Estimates for ideal, clean interfaces

{"compound": "Cu(110)/PrCd(111) stack", "method": "ML-estimated r2SCAN+rVV10", "work of separation [J/m²]": 2.58}
{"compound": "Zn(0001) coating on β-YF3-type YF3(111)", "method": "ML-estimated r2SCAN+rVV10", "remark": "this method failed a lab check: a work of adhesion's change between two substrates", "work of separation [J/m²]": 0.35}
{"compound": "In(110)/SnSe2(0001) stack", "method": "ML-estimated r2SCAN+rVV10", "remark": "this method failed a lab check: work of separation", "work of separation [J/m²]": 1.18}
{"compound": "SnSe2(0001)/SrZnO2(001) stack", "method": "ML-estimated r2SCAN+rVV10", "work of separation [J/m²]": 0.52}
{"compound": "Os(0001) coating on Sn-terminated 211 MAX-type Zr2SnC(0001)", "method": "ML-estimated r2SCAN+rVV10", "remark": "this method has passed no lab check, and failed one on pairs that react", "work of separation [J/m²]": 3.82}
{"compound": "NiAl(110) coating on FeB-type ZrSi(210)", "method": "ML-estimated r2SCAN+rVV10", "remark": "this method has passed no lab check, and failed one on pairs that react", "work of separation [J/m²]": 2.8}
{"compound": "YB2(10-11)/Hf(10-11) stack", "method": "ML-estimated r2SCAN+rVV10", "work of separation [J/m²]": 3.13}
{"compound": "P4/mmm TiAl(001) on P63/mmc Mo2GaC(10-12)", "method": "ML-estimated r2SCAN+rVV10", "work of separation [J/m²]": 5}
{"compound": "ScAs(100)/HfW2(111) stack", "method": "ML-estimated r2SCAN+rVV10", "work of separation [J/m²]": 3.05}
{"compound": "Hf5Te4(100)/VNi3(001) stack", "method": "ML-estimated r2SCAN+rVV10", "work of separation [J/m²]": 2.05}
{"compound": "Pm(0001)/BaBr2(001) stack", "method": "ML-estimated r2SCAN+rVV10", "remark": "this method failed a lab check: work of separation", "work of separation [J/m²]": 0.91}
{"compound": "Fm-3m HoS(100) on Pm-3m Ti3InN(100)", "method": "ML-estimated r2SCAN+rVV10", "work of separation [J/m²]": 1.86}
{"compound": "ZrAl3(101)/VB(010) stack", "method": "ML-estimated r2SCAN+rVV10", "work of separation [J/m²]": 4.09}
{"compound": "FePd(101)/PdF4(100) stack", "method": "ML-estimated r2SCAN+rVV10", "remark": "this method failed a lab check: work of separation", "work of separation [J/m²]": 4}
{"compound": "HfW2(111)/CoSi2(110) stack", "method": "ML-estimated r2SCAN+rVV10", "work of separation [J/m²]": 4.78}
{"compound": "MnO2(101)/TiO2(101) [P4_2/mnm] stack", "method": "ML-estimated r2SCAN+rVV10", "work of separation [J/m²]": 3.06}